Rough figures, taken from calculations and perturbed at random.

The table lists the approximate r2SCAN with hybrid band edges hole injection barrier for amorphous Sc0.8Si0.2O1.6 on GaN (remark: a learned potential made the glass) as about 1.21 eV.
The p-type barrier height obtained with approximate r2SCAN with HSE06 band edges for SiGe(110) with a ScPt overlayer (remark: this method failed its lab check) is 0.29 eV.
Checked the approximate r2SCAN with HSE06 band edges p-type barrier height for ZnSe(110) with a Ni3Ge overlayer (remark: this method failed its lab check) and got about 2.08 eV.
Checked the approximate r2SCAN with HSE06 band edges p-type barrier height for TaNi2Ga on F-terminated diamond(111) (remark: this method failed its lab check) and got about 3.8 eV.
Question: For Mo3S4 on Ge(001) (remark: this method failed its lab check), what is the p-type barrier height in approximate r2SCAN with HSE06 band edges? Answer: 0.26 eV.
The table lists the approximate r2SCAN with HSE06 band edges p-type barrier height for AlN(000-1) with a Mo2B overlayer (remark: this method failed its lab check) as 3.2 eV.
Question: For an a-SiO2 gate dielectric on InAlAs2 (remark: a learned potential made the glass; this method failed its lab check), what is the hole injection barrier in approximate r2SCAN with hybrid band edges? Answer: about 4.7 eV.
For the p-type barrier height for Si(100) with a V3Rh overlayer (remark: this method failed its lab check), the approximate r2SCAN with HSE06 band edges value is 0.65 eV.
The short answer is that the approximate r2SCAN with HSE06 band edges p-type barrier height for a-Al2O3 with a crystalline TaTi metal gate (remark: a learned potential made the glass; doubtful) is about 4.7 eV.
At the approximate r2SCAN with HSE06 band edges level, the p-type barrier height for ZnO(000-1) with a V2AlC overlayer (remark: this method failed its lab check) is 2.45 eV.
The approximate r2SCAN with HSE06 band edges p-type barrier height for SiGe(110) with a Hf5Si3 overlayer is about 0.27 eV.
